According to ML-r2SCAN+rVV10, melt-quenched amorphous Ta0.51Si0.27Sr0.22O2.04 (remark: a learned potential made the glass) has a density of 5.79 g/cm³.

According to ML-r2SCAN+rVV10, amorphous Sr72Mg28 oxide (remark: a learned potential made the glass) has a density of 4.14 g/cm³.

According to ML-r2SCAN+rVV10, melt-quenched amorphous Se0.44Si0.29S0.27 (remark: a learned potential made the glass) has a density of 2.81 g/cm³.

At the ML-r2SCAN+rVV10 level, melt-quenched amorphous hafnium zirconium oxynitride (Hf0.59Zr0.41O1.333N0.444) (remark: a learned potential made the glass) shows a density of 8.10 g/cm³.